crystal  space group  functional  VB spin splitting [meV]
Ba3Y2O5Te  P4/mmm  ML-r²SCAN+SOC  0.00
NaLi$_{3}$Te$_{2}$  Fm$\bar{3}$m  ML-r²SCAN+SOC  0.00
Ce$_{3}$Se$_{2}$S$_{4}$  P2$_{1}$/c  ML-r²SCAN+SOC  0.00
LiNbAuGa  F-43m  ML-r²SCAN+SOC  47.69
Cs$_{3}$RbNaLiAs$_{2}$  P1  ML-r²SCAN+SOC  1.03
Cs$_{7}$AsTe$_{2}$  P2$_{1}$/m  ML-r²SCAN+SOC  0.00
Re$_{4}$Mo$_{3}$O$_{10}$F$_{14}$  P$\bar{1}$  ML-r²SCAN+SOC  0.00
Na$_{3}$LaBr$_{6}$  P2$_{1}$/c  ML-r²SCAN+SOC  0.00
K3HfTa9O26  C2/c  ML-r²SCAN+SOC  0.00
Li$_{6}$O(AsO$_{4}$)Cl  F$\bar{4}$3m  ML-r²SCAN+SOC  0.01
C$_{8}$H$_{12}$HgN$_{2}$S$_{2}$  C2/c  ML-r²SCAN+SOC  0.00
Ca2Cu5Si8O22F2  C2/m  ML-r²SCAN+SOC  0.00
Rb$_{2}$Ca$_{2}$Si$_{2}$O$_{7}$  Cmmm  ML-r²SCAN+SOC  0.00
Sr$_{2}$YNbO$_{6}$  Fm$\bar{3}$m  ML-r²SCAN+SOC  0.00
AgYS$_{2}$  C2/m  ML-r²SCAN+SOC  0.00
Ba$_{6}$F$_{3}$O$_{2}$NCl$_{2}$  P$\bar{1}$  ML-r²SCAN+SOC  0.00